Estimated by a model fitted to DFT

| crystal | theory | remark | work of separation [J/m²] |
|---|---|---|---|
| Fm-3m NaCl(110) on I-42d ZnGeAs2(110) | ML-r2SCAN+rVV10 | - | 0.5 |
| NaCl-type PaAs(100) on 4H-CdBr$_{2}$(0001) [4H polytype] | ML-r2SCAN+rVV10 | this method failed a lab check: work of separation | 0.5 |
| monoclinic Ni$_{5}$Ge$_{3}$(100) on cubic iron(100) | ML-r2SCAN+rVV10 | - | 3.8 |
| ReO3-type uranium trioxide (110) on trigonal MgAl$_{2}$C$_{2}$(0001) | ML-r2SCAN+rVV10 | - | 1.3 |
| R32 Ni3S2(10-11) on F-43m InSb(100) | ML-r2SCAN+rVV10 | this method failed a lab check: work of separation | 0.8 |
| lead(111)/calcium molybdate (001) interface | ML-r2SCAN+rVV10 | this method failed a lab check: a work of adhesion's change between two substrates | 0.3 |
| I-42d CuInS2(110) on Pm-3m TlBr(110) | ML-r2SCAN+rVV10 | - | 0.6 |
| pyroxene-type BiGaO$_{3}$(001) on palmierite-type strontium orthovanadate (01$\bar{1}$2) | ML-r2SCAN+rVV10 | - | 0.8 |